Rough figures, taken from calculations and perturbed at random

hcp Co, Ge_Co + V_Co complex / approximate r2SCAN / migration barrier (in all three dimensions) 0.53 eV
hafnon (HfSiO4), Si vacancy / approximate HSE06 (remark: v_Si(-4) may not be converged; v_Si can rearrange into a lower defect) / position of the -1/-4 level above the VBM 2.12 eV
tetragonal rutile SnO2, substitutional F on the O sublattice beside a F atom occupying an O site / approximate HSE06 / pair binding energy for a Fermi level at the conduction band's bottom -0.37 eV
C (Fd-3m), complex of the Be-on-C substitution and the Ge_C substitutional defect at nearest-neighbour separation / approximate HSE06 / binding energy (positive if they attract) (Be_C(-2) + Ge_C(0) → Be_C–Ge_C(-2)) -1.15 eV
α-quartz SiO2, nearest-neighbour configuration of Ge at a site normally held by Si and an extra Na atom between lattice sites / approximate HSE06 / binding energy of the pair in charge state +1 0.15 eV
silicon, Au on Si's site next to interstitial Mn / approximate HSE06 / binding energy (Fermi level at mid-gap) 1.75 eV
quartz-type GeO2, N occupying one O site in the first coordination shell of Si at a site normally held by Ge / approximate HSE06 (remark: the host may rearrange around N_O–Si_Ge(+2)) / +2/+1 level relative to the VBM 1.26 eV
InGaZnO4 (P2/m), Li on Zn's site next to N on O's site, an ordered alloy / approximate HSE06 / binding energy (positive if they attract) (Li_Zn(-1) + N_O(0) → Li_Zn–N_O(-1)) 0.3 eV
wurtzite GaN (P63mc), C substituting for Ga paired with substitutional C on the Ga sublattice / approximate HSE06 / +3/+2 thermodynamic level (from VBM) 0.26 eV
SiGe (F-43m), migration of interstitial Fe, ordered zinc-blende, charge 0, unpaired electrons: 2 / approximate HSE06 (remark: The search reached its limit of time before it had tried every likely hop, so a lower path is likelier than usual) / migration enthalpy (in all three dimensions) 0.91 eV
CaF2 (Fm-3m), interstitial Pd atom, q = 0, fluorite-type / approximate HSE06 / migration enthalpy (in all three dimensions) 0.77 eV
zinc-blende GaAs, nearest-neighbor pair of a vacancy on the As site and Ga at an As site / approximate HSE06 (remark: Ga_As–v_As can rearrange into a lower defect; v_As can rearrange into a lower defect) / binding energy in the neutral charge state 1.79 eV
rhombohedral LaAlO3, mobile interstitial In in charge state +3 / approximate r2SCAN (remark: The lowest form distorts the whole of the smaller supercell, so paths through it had only the larger one's lighter search) / hopping barrier for long-range diffusion (in all three dimensions) 1.33 eV
ZrSiO4, Pt_i with charge 0, zircon-type / approximate r2SCAN / migration barrier (along [0 0 1]) 0.68 eV
HfZrO4 (Pc), first-neighbour pair formed by Y at a site normally held by Hf and a single Mg atom replacing Hf, an ordered alloy / approximate HSE06 (remark: Mg_Hf–Y_Hf(-3) can rearrange into a lower defect; Mg_Hf–Y_Hf can rearrange into a lower defect) / binding energy at E_F = the conduction band's bottom -0.39 eV
3C-SiC, one B atom in place of a host C atom with one B atom in place of a host C atom as its nearest neighbour / approximate HSE06 / binding energy (positive if they attract) (B_C(-1) + B_C(0) → B_C–B_C(-1)) 0.66 eV
m-HfO2, La on Hf's site next to interstitial F / approximate HSE06 (remark: the host may rearrange around La_Hf–F_i(0); the host may rearrange around F_i(0); F_i can rearrange into a lower defect) / binding energy in the neutral charge state 2.14 eV
WSe2, P(i) in charge state 0, bulk 2H, unpaired electrons: 1 / approximate r2SCAN / long-range migration barrier (within the (0 0 1) plane) 2.1 eV
zinc-blende BAs, P on As moving with a neighbouring V_As, q = +1 / approximate HSE06 (remark: r2SCAN's barrier changed by +0.53 eV from the smaller supercell to the larger, so it may not be converged in the cell's size; The final single points moved r2SCAN's barrier by -0.16 eV, so it depends on the k-points, or on which electronic state a run finds; In r2SCAN the search met a form with two or more host atoms on other elements' sites, 4.3 eV under the path's top; In r2SCAN a state with 2 unpaired electrons is lower at the lowest form or the saddle, and no path was calculated in it) / rate-limiting migration barrier (in all three dimensions) 5.95 eV
TiO2 (I41/amd), Ag in interstitial configuration with charge +1, anatase / approximate r2SCAN / rate-limiting migration barrier (in all three dimensions) 1.37 eV
zinc-blende AlAs, nearest-neighbour configuration of Te at a site normally held by As and Te at a site normally held by As / approximate HSE06 (remark: the host may rearrange around Te_As–Te_As(0)) / reaction energy gain for Te_As(+1) + Te_As(+1) + 2 e⁻ → Te_As–Te_As(0) 0.07 eV
α-Al2O3, Hf_Al substitution beside substitutional C on the O sublattice / approximate HSE06 / binding energy of the -1 complex 1.88 eV
beta-Si3N4 (P63/m), nearest-neighbor pair of C in place of one N atom and C in place of one N atom / approximate HSE06 / binding energy of the neutral pair 1.7 eV
bulk hexagonal BN, single Be atom replacing B next to the C_N substitutional defect / approximate HSE06 / binding energy associated with Be_B(0) + C_N(+1) → Be_B–C_N(+1) 0.61 eV
baddeleyite (ZrO2), nearest-neighbour pair of Ti occupying one Zr site and C at a site normally held by O / approximate HSE06 / E_C − ε(+2/-2) 2.23 eV
B4 ZnO, complex of copper substituting for zinc and substitutional lithium on the zinc sublattice / approximate HSE06 (remark: a level of Li_Zn(0) may be missing; Li_Zn probably holds its hole too weakly here) / Fermi-level-dependent binding energy at the valence band's top 0.71 eV
β-Ga2O3, magnesium at a gallium site paired with nitrogen in place of one oxygen atom / approximate HSE06 / charge transition level (-1/-2) below the conduction band minimum 1.14 eV
Ag (Fm-3m), Al_Ag + V_Ag complex, fcc / approximate r2SCAN / migration energy (in all three dimensions) 0.77 eV